Estimates, from a fitted model

compound | ML-estimated bandgap [electronvolts]
CoRb<sub>2</sub>Se<sub>2</sub> (Ibam): 2.07
Tl<sub>1.98</sub>K<sub>0.02</sub>TeBr<sub>6</sub> (P4/mnc): 2.07
Li<sub>2</sub>SrGeSe<sub>4</sub> (I-42m): 2.55
RbCeCdSe3: 2.32
Cd<sub>0.2</sub>Ga<sub>0.86</sub>Sb<sub>0.8</sub>Te<sub>0.14</sub>: 0.74
La<sub>3</sub>MnTe<sub>3</sub>Ag<sub>3</sub>O<sub>4</sub>: 1.43
Mg<sub>3</sub>LaP<sub>3</sub>: 1.12
GaScNa<sub>3</sub>SbO<sub>6</sub>: 3.82
Li<sub>0.1</sub>Zn<sub>0.9</sub>Ge<sub>0.87</sub>Ga<sub>1.13</sub>N<sub>3</sub> (P6<sub>3</sub>mc): 3.10
CuRb<sub>2</sub>I<sub>2</sub>Cl<sub>2</sub>: 1.54
CeAs<sub>2</sub>H<sub>2</sub>O<sub>6</sub>: 3.08
TeS: 1.38
HfSm<sub>2</sub>S<sub>5</sub>: 1.53
Ti<sub>2</sub>NaP<sub>3</sub>O<sub>12</sub>: 3.28
YS<sub>4</sub>N<sub>4</sub>F<sub>3</sub>: 3.36
Al<sub>0.3</sub>Ga<sub>0.21</sub>Sb<sub>0.7</sub>N<sub>0.79</sub>: 1.28